Surrogate-model predictions

estimated HSE06 hybrid DFT gives the barium–zirconium complex (Ba_Al–Zr_Al) in corundum (Al2O3) a binding energy Eb (EF at midgap, positive if bound) of 0.9 eV. ML-HSE06 hybrid DFT predicts that a defect pair of B on the Cu site and interstitial Co in cuprite Cu₂O has a binding energy Eb (B_Cu (q = 0) + Co_i (q = +1) -> (B_Cu–Co_i) (q = +1), positive if bound) of 0.88 eV. ML-predicted HSE06 hybrid DFT gives the boron–vacancy complex (B_Sn–Va_Sn) in rutile SnO2 a binding energy Eb (neutral defects, positive if bound) of 1.62 eV. surrogate HSE06 hybrid DFT gives the titanium–beryllium complex (Ti_Zn–Be_i) in ZnTe (zinc telluride) (#216) a binding energy Eb (neutral defects, positive if bound) of 0.36 eV. ML-HSE06 hybrid DFT predicts that the chlorine–oxygen complex (Cl_i–O_i) in diamond cubic Si (#227) has a binding energy Eb (Cl_i (q = +1) + O_i (q = 0) -> (Cl_i–O_i) (q = +1), positive if bound) of 0.72 eV. ML-predicted HSE06 hybrid DFT predicts that the carbon–nickel complex (C_N–Ni_B) in h-BN (#194) has a binding energy Eb (C_N (q = 0) + Ni_B (q = +1) -> (C_N–Ni_B) (q = +1), positive if bound) of 1.44 eV. ML-HSE06 hybrid DFT gives the copper–tantalum complex (Cu_Hf–Ta_Hf) in monoclinic HfO2 (#14) a binding energy Eb (Cu_Hf (q = -3) + Ta_Hf (q = 0) -> (Cu_Hf–Ta_Hf) (q = -3), positive if bound) of 0.3 eV. ML-predicted HSE06 hybrid DFT gives Bi on C's site next to S on Si's site in 4H-SiC (P63mc) a binding energy Eb (Bi_C (q = -1) + S_Si (q = 0) -> (Bi_C–S_Si) (q = -1), positive if bound) of 1.69 eV. ML-predicted HSE06 hybrid DFT predicts that the chlorine–nickel complex (Cl_O–Ni_Zn) in B4 ZnO has a binding energy Eb (neutral defects, positive if bound) of 0.12 eV. ML-HSE06 hybrid DFT gives the titanium–chlorine complex (Ti_In–Cl_i) in bixbyite In2O3 a binding energy Eb (EF at midgap, positive if bound) of -0.06 eV. ML-HSE06 hybrid DFT predicts that the chlorine–fluorine complex (Cl_As–F_As) in zinc blende GaAs has a binding energy Eb (Cl_As (q = 0) + F_As (q = 0) -> (Cl_As–F_As) (q = 0), positive if bound) of 1.32 eV. ML-estimated HSE06 hybrid DFT predicts that the fluorine–nickel complex (F_O–Ni_i) in beta-Ga2O3 has a binding energy Eb (EF at the CBM, positive if bound) of 0.21 eV. ML-estimated HSE06 hybrid DFT predicts that the sulfur–vacancy complex (S_N–Va_Ga) in wurtzite GaN has a binding energy Eb (EF at the VBM, positive if bound) of 1.11 eV. ML-estimated HSE06 hybrid DFT predicts that the silver–beryllium complex (Ag_Ga–Be_i) in InGaZnO4 (indium gallium zinc oxide) (#10) (long-range-ordered alloy) has a binding energy Eb (Ag_Ga (q = -1) + Be_i (q = +2) -> (Ag_Ga–Be_i) (q = +1), positive if bound) of 1.43 eV. ML-predicted HSE06 hybrid DFT predicts that the arsenic–gallium complex (As_O–Ga_Si) in α-quartz SiO2 (#154) has a binding energy Eb (As_O (q = +1) + Ga_Si (q = 0) -> (As_O–Ga_Si) (q = +1), positive if bound) of 3.61 eV. ML-estimated HSE06 hybrid DFT predicts that a vacancy of Zr next to interstitial F in monoclinic ZrO2 (P21/c) has a binding energy Eb (neutral defects, positive if bound) of 0.59 eV.